InGaSe5 (space group Cc, monoclinic) by ML-r2SCAN => mh* 1.42 m0
Rb4Pa3ScS12 (space group Im-3m) by ML-r2SCAN+rVV10 => mh* 0.70 m0
NiVCl6 (space group R3, rhombohedral) by ML-r2SCAN+U+rVV10 => mh* 6.9 m0
CsNdHgSe3 (space group Cmcm, orthorhombic) by ML-r2SCAN+rVV10 => mh* 0.81 m0
C22H20CoTa6O10 (space group P-1) by ML-r2SCAN+rVV10 => mh* 19.1 m0
PbMgZnF6 (space group P-31c) by ML-r2SCAN => mh* 1.40 m0
K3NaCe2Se6 (space group C2/m) by ML-r2SCAN+rVV10 => mh* 3.9 m0
C2H6MnO6 (space group P2_1/c, monoclinic) by ML-r2SCAN+U+rVV10 => mh* 18.9 m0